# Neural-network predictions for known or invented materials (not calculations)

Hf1 S1 Se1 (space group #160)
functional: ML-DFT-HSE06
predicted least direct gap: 2.28 eV

Cs2 Gd1 S4 Y1 (space group #164)
functional: ML-r2SCAN+rVV10
predicted least direct gap: 2.67 eV

Sr3MgBe5N6 (space group P31m)
functional: ML-r2SCANh
predicted least direct gap: 3.03 eV

B1 Be1 C1 Ga1 N4 (space group #82)
functional: ML-DFT-HSE06
predicted least direct gap: 5.19 eV